Estimates, from a fitted model

# ML-estimated θ_D [kelvin]; ML-estimated thermal conductivity [W m⁻¹ K⁻¹]; ML-estimated formation enthalpy [eV per atom]; ML-estimated linear thermal expansion coefficient [10⁻⁶/K]
Al$_{4}$NiBa | 363, 23, -0.42, 15.1
Co$_{6}$Na$_{12}$Rb$_{6}$Si$_{2}$O$_{19}$ | 314, 1.3, -1.82, 20.8
Pd$_{6}$Lu$_{3}$Ba | 215, 24, -0.87, 14.3
FeTe$_{6}$H$_{6}$SBr$_{3}$O$_{2}$ | 168, 0.9, -0.45, 23.6
La3Pt4Ge4 | 232, 6.4, -1.04, 12.0
Er2Mn | 184, 2.0, -0.08, 13.2
Ni$_{5}$Si$_{0.63}$Ag$_{2.37}$ (I4/mcm, #140) | 324, 36, -0.03, 14.2
Ti2CS0.8Se0.2 | 714, 22, -1.34, 10.1
Ni$_{4}$LaGe$_{12}$ | 329, 13, -0.30, 13.3
Ru$_{2}$ZrB$_{2}$ | 453, 29, -0.66, 6.7
DyAgP2 | 314, 18, -0.85, 12.7
Zr$_{3}$W$_{7}$ | 330, 49, -0.04, 4.9
Ca2ScRuO6 | 551, 3.9, -2.78, 9.6
BaSb$_{3}$ | 172, 1.4, -0.62, 14.9
Ni$_{2}$YSi$_{2}$C | 463, 20, -0.63, 10.2
Ce$_{3}$Sb$_{4}$Pt$_{3}$ | 237, 1.7, -1.17, 12.7